Machine-learning estimates, not calculations

Crystal; Space group; System; Theory; Remark; Result
monoclinic HfO2; P21/c, monoclinic; Y_Hf–K_i center; surrogate DFT-HSE06; -; complex binding energy (EF at the CBM, positive = bound) 0.05 eV
cubic Sc2O3; -; F_O–Cl_i center; estimated DFT-HSE06; shallow levels aren't counted; (0/2−) defect level above the top of the valence band 5.4 eV
α-Al2O3; -; Fe_Al–Be_i center; ML-DFT-HSE06; -; complex binding energy (Fe_Al^{0} + Be_i^{2+} ⇌ (Fe_Al–Be_i)^{2+}, positive = bound) 0.16 eV
zinc-blende InP; F-43m; B on In's site next to interstitial P; surrogate DFT-HSE06; -; complex binding energy (B_In^{0} + P_i^{0} ⇌ (B_In–P_i)^{0}, positive = bound) 0.96 eV
hexagonal BN; -; Ag_B–O_N center; ML-estimated DFT-HSE06; shallow levels aren't counted; (0/−) defect level above the top of the valence band 1.78 eV
beta-Si3N4; -; Nb_Si–Ti_Si center; ML-predicted DFT-HSE06; -; complex binding energy (EF at the VBM, positive = bound) 0.19 eV
monoclinic ZrO2; -; B_Zr–Nb_Zr center; ML-DFT-HSE06; shallow levels aren't counted; (2−/3−) defect level above the top of the valence band 5.14 eV
argutite (GeO2); -; Ag_Ge–Mg_Ge center; surrogate DFT-HSE06; shallow levels aren't counted; (2−/3−) defect level above the top of the valence band 1.9 eV
2H-MoS2; P63/mmc, hexagonal; C_S–Ge_Mo center; estimated DFT-HSE06; -; complex binding energy (C_S^{-} + Ge_Mo^{-} ⇌ (C_S–Ge_Mo)^{2-}, positive = bound) 0.33 eV
A-La2O3; -; Al_La–Si_La center; ML-predicted DFT-HSE06; -; complex binding energy (Al_La^{+} + Si_La^{+} ⇌ (Al_La–Si_La)^{2+}, positive = bound) 0.28 eV
4H-SiC; -; Sb_C–K_i center; surrogate DFT-HSE06; -; complex binding energy (neutral defects, positive = bound) 0.01 eV
GaSb; -; migration of the Sc_Ga–Va_Ga pair, +1 charge state; ML-estimated DFT-HSE06; -; migration barrier 1.75 eV
LiTaO3; R3c; Se migration by the interstitial mechanism, rhombohedral, charge 0; ML-DFT-r2SCAN; -; migration barrier 0.81 eV
α-quartz SiO2; P3221, trigonal; Al_Si–Va_Si center; ML-DFT-HSE06; -; complex binding energy (Al_Si^{+} + Va_Si^{0} ⇌ (Al_Si–Va_Si)^{+}, positive = bound) 2.44 eV
HfZrO4; Pc; S on O's site next to Sc on Hf's site, an ordered alloy; ML-DFT-HSE06; -; complex binding energy (S_O^{2+} + Sc_Hf^{-} ⇌ (S_O–Sc_Hf)^{+}, positive = bound) 0.8 eV
MgO; -; F_O–Li_i center; ML-estimated DFT-HSE06; -; complex binding energy (F_O^{+} + Li_i^{+} ⇌ (F_O–Li_i)^{2+}, positive = bound) -0.48 eV